Rough figures, taken from calculations and perturbed at random

Task: estimate the approximate HSE06 result for the P_In substitutional defect and P on the In sublattice side by side in cubic InP in F-43m.
Answer: binding energy (positive if they attract) (P_In(+1) + P_In(+1) → P_In–P_In(+2)) 0.76 eV

Task: estimate the approximate HSE06 result for a single Ge atom replacing Si with substitutional Mg on the Si site as its nearest neighbour in α-quartz SiO2 in P3221.
Answer: energy lowering upon pairing, Ge_Si(0) + Mg_Si(-2) → Ge_Si–Mg_Si(-2) 0.08 eV